Cd3I3P (space group I4_132, no. 214), (310) slab, from the bulk band edges
functional: ML-HSE06
ionization potential: 6.4 eV

Ge2PtRb6S8 (space group P-1, no. 2), (11-1) slab, from the bulk band edges
functional: ML-HSE06
ionization potential: 4.4 eV

GeSe4Sr3 (space group Pmm2, no. 25), (001) slab, from the bulk band edges
functional: ML-r²SCAN+rVV10
ionization potential: 4.4 eV

CuGaMoO5 (space group P-1, no. 2), (10-1) slab, from the bulk band edges
functional: ML-r²SCAN
ionization potential: 5.7 eV

In5LiS3Se3 (space group P2_1, no. 4), (100) slab, from the bulk band edges
functional: ML-HSE06
ionization potential: 6.0 eV

Sr2BiAlO6 (space group I4/m), (001) surface, from the bulk band edges
functional: ML-r²SCAN
ionization potential: 4.9 eV

Ag2F8Pd (space group P2_1/c, no. 14), (010) slab, from the bulk band edges
functional: ML-HSE06
ionization potential: 10.3 eV

YMnCrO5 (space group P21/c), (010) surface, from the bulk band edges
functional: ML-HSE06
ionization potential: 6.5 eV

STe2Zn3 (space group Cmc2_1, no. 36), (001) slab, from the bulk band edges
functional: ML-HSE06
ionization potential: 5.8 eV

LaO8Rb10Sc (space group Pmmn, no. 59), (100) slab, from the bulk band edges
functional: ML-r²SCAN
ionization potential: 1.9 eV

O2W (space group P6_3/mmc, no. 194), (0001) slab, from the bulk band edges
functional: ML-HSE06
ionization potential: 6.1 eV

AlIrSc2 (space group F-43m, no. 216), (111) slab, from the bulk band edges
functional: ML-r²SCAN
ionization potential: 3.4 eV